Calculated results with some random noise added

According to approximate HSE06, a complex of the Nb-on-Hf substitution and La on the Hf sublattice at nearest-neighbour separation in monoclinic HfO2 has a +1/0 charge-state transition energy above the VBM of 0.68 eV.